Approximate values from a learned model for materials that may not exist (not simulated directly).

Task: estimate the ML-r2SCAN, quasi-harmonic to first order result for MgZn4S5 [P21, No. 4].
Answer: mean linear thermal expansion at 300 K by r2SCAN 6.7 10⁻⁶/K